formula	symmetry	method	F_vib including zero-point energy at 100 K [meV per atom]
BaMnIn2AgF11	I-42m	ML-r²SCAN+U	38
LiYS2	P21/c	ML-r2SCAN	38
Sr4Bi2O	I4mm	ML-r²SCAN+rVV10	14
Y2PtO4	I41/acd	ML-r2SCAN	57
InO	I4/mmm	ML-r2SCAN	49
AgAsF6	P-1	ML-r2SCAN	52
PbBaF6	P-1	ML-r2SCAN	38
Cd2Sn3O8	P4332	ML-r²SCAN+U	62
Mg4PtS4O18	P4mm	ML-r2SCAN	94
Li2TaSbO6	R-3	ML-r2SCAN	70
CaAgSb2	P4/nmm	ML-r²SCAN+rVV10	12
LiBa4Ru3O12	P63mc	ML-r2SCAN	55